Values estimated by a neural network (not calculations)

At the ML-r2SCAN with HSE06 band edges level, ErAu2 on GaN(10-10) (remark: this method failed a lab check; 4f levels left out) shows an E_c − E_F at the interface of 0.80 eV. According to ML-r2SCAN with HSE06 band edges, a RhTe/AlN (000-1) Schottky contact (remark: this method failed a lab check) has an E_c − E_F at the interface of 3.54 eV. At the ML-r2SCAN with HSE06 band edges level, a TaRh3/ZnO (0001) Schottky contact (remark: this method failed a lab check) shows an E_c − E_F at the interface of -0.32 eV. According to ML-r2SCAN with HSE06 band edges, a TiCr2/InAlAs2 (110) Schottky contact (remark: this method failed a lab check) has an E_c − E_F at the interface of 0.41 eV. According to ML-r2SCAN with HSE06 band edges, a Rh3Te2/diamond (111) Schottky contact (remark: this method failed a lab check) has an E_c − E_F at the interface of 4.09 eV. At the ML-r2SCAN with HSE06 band edges level, a Ni5Ga3/6H-SiC (000-1) Schottky contact (remark: this method failed a lab check) shows an E_c − E_F at the interface of 1.02 eV. According to ML-r2SCAN with HSE06 band edges, a Ti4P3/Ga2AsSb (110) Schottky contact (remark: this method failed a lab check) has an E_c − E_F at the interface of 0.11 eV. According to ML-r2SCAN with HSE06 band edges, Ag3Sn on 3C-SiC(110) (remark: this method failed a lab check) has an E_c − E_F at the interface of 0.60 eV. According to ML-r2SCAN with HSE06 band edges, a PtSn2/Ga2AsSb (110) Schottky contact (remark: this method failed a lab check) has an E_c − E_F at the interface of 0.24 eV. According to ML-r2SCAN with HSE06 band edges, a Be2Fe/SiGe (001) Schottky contact (remark: this method failed a lab check) has an E_c − E_F at the interface of 0.64 eV. At the ML-r2SCAN with HSE06 band edges level, a Cr/Si (001) Schottky contact, with interfacial W (remark: this method failed a lab check) shows an E_c − E_F at the interface of 0.52 eV. According to ML-r2SCAN with HSE06 band edges, a V3Pt/GaP (001) Schottky contact (remark: this method failed a lab check) has an E_c − E_F at the interface of 1.16 eV.